Estimates, from a fitted model

compound | ML-estimated band gap [electronvolts]
Cu<sub>2</sub>SnTeS<sub>6</sub>: 1.3
Ag2.98Cu0.02P2ISe11: 1.8
Sr<sub>2</sub>CrReS<sub>6</sub>: 0.72
sodium tetrachlorogallate (NaGaCl<sub>4</sub>): 5.7
K<sub>3</sub>V<sub>4</sub>AsS<sub>13</sub>: 1.3
MgSiAs<sub>0.25</sub>P<sub>1.75</sub>: 2.1
Lu<sub>0.3</sub>Tm<sub>0.7</sub>VO<sub>4</sub> (I4<sub>1</sub>/amd): 3.6
Ag2CdSiS4: 2.7
AsZn<sub>2</sub>N<sub>3</sub>: 2.8
K<sub>2</sub>PtSe<sub>10</sub>: 1.5
cesium hafnium bromide (Cs<sub>2</sub>HfBr<sub>6</sub>): 4.2
LiCu<sub>2</sub>AsS<sub>4</sub>: 1.9
Be2LaInTe5: 1.1
BiCoO<sub>1.8</sub>S<sub>1.2</sub>: 1.0
Cs<sub>3</sub>Zr<sub>2</sub>Cu<sub>3</sub>S<sub>7</sub>: 2.0
Ni<sub>5</sub>Ge<sub>4</sub>H<sub>2</sub>O<sub>14</sub>: 3.5
Al<sub>0.1</sub>In<sub>0.53</sub>PGa<sub>0.37</sub>: 2.0
Cu3NbS3.61Se0.39 (P-43m): 2.5
Tb<sub>6</sub>Cd(SiSe<sub>7</sub>)<sub>2</sub>: 2.0
Cs<sub>2</sub>NaInBr<sub>6</sub>: 3.5
LiSb0.99As0.01Se2: 0.66
Er(InSe2)3: 1.2
Mg<sub>0.99</sub>Zn<sub>0.01</sub>Se: 4.7
Li<sub>2</sub>CdGeAs<sub>2</sub>O<sub>7</sub>: 4.1
Cu<sub>2</sub>Ge<sub>0.68</sub>Si<sub>0.32</sub>S<sub>3</sub>: 1.9
CuIn<sub>0.81</sub>Ga<sub>0.19</sub>Se<sub>2</sub>: 1.1
Ba<sub>3</sub>Ta<sub>2</sub>Se<sub>8.64</sub>S<sub>0.36</sub>: 1.5
Cu<sub>0.495</sub>K<sub>0.055</sub>Ag<sub>0.4</sub>InTe<sub>2</sub>: 0.9
SbI<sub>2.91</sub>Cl<sub>0.09</sub>: 2.1
Bi2CrO7Sb: 1.9
Ag<sub>2</sub>SrSiSe<sub>4</sub>: 1.6
HoV<sub>2</sub>BiO<sub>8</sub>: 2.6